Surrogate-model predictions

cubic ScPd3(111)/cubic Li2S(110) interface by estimated r2SCAN+rVV10 (remark: this method failed a lab check: work of separation) => work of separation 1.22 J/m²
Fd-3m Si(110) on Fm-3m KF(100) by estimated r2SCAN+rVV10 => work of separation 0.42 J/m²
cubic Bi2Ru2O7(100)/hexagonal MoP(10-10) interface by estimated r2SCAN+rVV10 => work of separation 1.38 J/m²
Pm-3m VIr3(111) on Cmc21 Si2N2O(110) by estimated r2SCAN+rVV10 (remark: this method failed a lab check: work of separation) => work of separation 2.61 J/m²